Estimates for ideal, clean interfaces

ML-predicted r2SCAN+rVV10 gives Pm3̄m Ni₃Si(110)/P6/mmm ThNi₂(0001) a work of separation of 4.86 J/m².
ML-predicted r2SCAN+rVV10 predicts that Fm3̄m NdS(100)/P6₃/mmc Cr₂AlC(0001) has a work of separation of 2.37 J/m².
ML-predicted r2SCAN+rVV10 predicts that I4/m Ba2CaWO6(112) on P-4m2 InGaP2(100) [zincblende (110)] has a work of separation of 0.97 J/m².
ML-predicted r2SCAN+rVV10 gives R3̄m RbHoSe₂(112̄0)/R3̄m RbNdO₂(0001) a work of separation of 0.44 J/m².
ML-predicted r2SCAN+rVV10 gives P6̄m2 TaN(101̄1)/P6̄m2 WC(101̄1) a work of separation of 6.55 J/m².
ML-predicted r2SCAN+rVV10 gives the Rh(111)/Ta₂O₅(110) interface (remark: this method failed a lab check: a work of adhesion's change between two substrates) a work of separation of 1.4 J/m².
ML-predicted r2SCAN+rVV10 gives P6₃/mmc CaIn₂P₂(0001)/Pnma Sr₃GeO(100) a work of separation of 1.32 J/m².
ML-predicted r2SCAN+rVV10 predicts that P3̄m1 TiTe₂(0001)/Pmmn TaNi₃(001) has a work of separation of 1.63 J/m².
ML-predicted r2SCAN+rVV10 gives C2/m NbAs₂(001)/P6₄22 TaSi₂(0001) a work of separation of 3.43 J/m².
ML-predicted r2SCAN+rVV10 predicts that Cmc21 Ca3Ti2O7(100) on Fm-3m K2O(111) has a work of separation of 0.59 J/m².
ML-predicted r2SCAN+rVV10 predicts that P6₃/mmc Zr₂InN(0001)/P6₃/mmc Ru(0001) has a work of separation of 5.17 J/m².
ML-predicted r2SCAN+rVV10 predicts that P6₃/mmc Ti₃Al(0001)/I4/mmm Ba₂SnO₄(001) (remark: this method failed a lab check: work of separation) has a work of separation of 1.25 J/m².
ML-predicted r2SCAN+rVV10 predicts that P-6m2 NbN(10-11) on F-43m GaP(110) (remark: this method failed a lab check: work of separation) has a work of separation of 2.33 J/m².
ML-predicted r2SCAN+rVV10 gives R3̄m Y₂C(0001)/P6/mmm VB₂(101̄2) a work of separation of 3.39 J/m².
ML-predicted r2SCAN+rVV10 gives Imm2 Cu2SnTe3(010) on I4/mcm W2B(211) a work of separation of 2.22 J/m².
ML-predicted r2SCAN+rVV10 gives I4/mmm VNi₃(001)/P6̄2m Pd₂Ge(101̄0) a work of separation of 4.18 J/m².
ML-predicted r2SCAN+rVV10 gives Fm3̄m LaS(100)/I4/m Nb₄N₅(100) a work of separation of 1.92 J/m².
ML-predicted r2SCAN+rVV10 gives P-4m2 AlInP2(112) [zincblende (110)] on I-42d CaGeN2(001) a work of separation of 1.61 J/m².
ML-predicted r2SCAN+rVV10 gives F4̄3m SiC(110)/P4₂/mnm FeGa₃(101) a work of separation of 2.96 J/m².
ML-predicted r2SCAN+rVV10 predicts that I4₁md TaP(001)/Pm3̄m Sc₃InN(100) has a work of separation of 3.26 J/m².
ML-predicted r2SCAN+rVV10 predicts that P-6m2 WC(10-11) on R-3m RbSmS2(0001) (remark: this method failed a lab check: work of separation) has a work of separation of 0.33 J/m².
ML-predicted r2SCAN+rVV10 predicts that I4/mmm TiGa₃(001)/Fm3̄m Na₂Te(111) (remark: this method failed a lab check: work of separation) has a work of separation of 0.57 J/m².
ML-predicted r2SCAN+rVV10 gives Pnma GdScO₃(100)/Pm3̄m RbCaF₃(110) a work of separation of 1.35 J/m².
ML-predicted r2SCAN+rVV10 gives P63/mmc Cd(0001) on Imma MgB7(001) (remark: this method failed a lab check: work of separation) a work of separation of 1.56 J/m².
ML-predicted r2SCAN+rVV10 gives P-421c Pd4Se(100) on R-3c Al6Ge5(10-11) (remark: this method failed a lab check: work of separation) a work of separation of 3.78 J/m².
ML-predicted r2SCAN+rVV10 gives P-6m2 WC(10-10) on P4/mmm BaNb4O6(100) a work of separation of 4.87 J/m².
ML-predicted r2SCAN+rVV10 gives I4/mcm Hf2Ge(211) on I4/mmm WSi2(101) a work of separation of 3.6 J/m².
ML-predicted r2SCAN+rVV10 gives Fm3̄m Fe₃Al(100)/Fd3̄m TiW(100) [bcc (100)] a work of separation of 4.59 J/m².
ML-predicted r2SCAN+rVV10 predicts that P4₂/mnm RuO₂(110)/F4̄3m LuNiSb(110) (remark: this method failed a lab check: work of separation) has a work of separation of 2.72 J/m².
ML-predicted r2SCAN+rVV10 gives R-3 ZnSnF6(11-20) on R-3 ZnPdF6(0001) a work of separation of 0.19 J/m².
ML-predicted r2SCAN+rVV10 gives Pnma Co₂Si(101)/F4̄3m CdS(111)A (remark: this method failed a lab check: work of separation) a work of separation of 1.56 J/m².
ML-predicted r2SCAN+rVV10 predicts that P6₃/mmc Hf(101̄0)/R3̄m RbDyS₂(101̄1) (remark: this method failed a lab check: work of separation) has a work of separation of 1.7 J/m².